Machine-learning estimates, not calculations

Q: What does ML-HSE06 give for the (Ta_Hf–Cu_Hf) defect complex in ferroelectric orthorhombic hafnium oxide (remark: shallow levels aren't counted)?
A: The (-4/-6) thermodynamic transition level above the valence band edge is 5.68 eV.

Q: What does ML-predicted HSE06 give for diffusion of interstitial Ti in silicon carbide (SiC) (P63mc) (4H, neutral)?
A: The migration barrier is 3.02 eV.

Task: estimate the ML-HSE06 result for the (Ti_Ga–P_Ga) defect complex in α-gallium nitride.
Answer: E_bind (EF at midgap, energy released on pairing) -0.8 eV

Task: estimate the ML-estimated HSE06 result for the (Au_Si–Al_Si) defect complex in diamond cubic silicon.
Answer: E_bind (neutral defects, energy released on pairing) 1.33 eV

Task: estimate the ML-estimated HSE06 result for Sn on Al's site next to W on Al's site in α-Al2O3 (R-3c) (remark: shallow levels aren't counted).
Answer: (+3/+2) thermodynamic transition level below the conduction band edge 5.19 eV